Estimates, from a fitted model

Columns: ML-estimated melting temperature [K]; ML-estimated indentation hardness [GPa]; ML-estimated Debye characteristic temperature [K]; ML-estimated volume per atom [Å³]
Na3DyBr6: 862 0.53 160 31
TaSe1.65S0.35: 1538 3.0 200 21
Rb4PrAlF10: 1145 1.8 270 18.0
K2CsBF6: 866 1.3 240 17.2
CoBi3F12: 794 1.9 240 14.0
Cs4HgCl6: 738 0.49 110 36
BClF (Pmmn, No. 59): 265 1.5 180 20
Tl3CeCl6: 810 0.64 140 31
PdAl5: 1079 5.3 440 16.5
Be13Y: 1881 13 1000 9.5
CaSiHgO4: 1494 5.1 360 13.2
CeSn: 1753 2.1 210 30
CsAl2: 877 2.7 220 32
Al0.1Sn0.9: 499 0.9 180 26
CeBaN2: 1861 6.1 300 18.6
TaPdSi: 2067 8 340 14.8
Co3W3Ir: 1982 11 380 13.3
Ru0.98Au0.02: 2463 3.3 530 13.7
Rb2KAs: 876 0.62 160 38
RhPt5: 1797 0.8 250 14.9
Gd6Mn2Ge2S3O12: 1857 6.8 360 14.4
YGe2Ir3: 2039 10 330 16.7
RbGdCl4: 924 0.78 190 29
Ag0.0196Cu1.9404S (P4_32_12, No. 96): 1223 1.2 280 15.2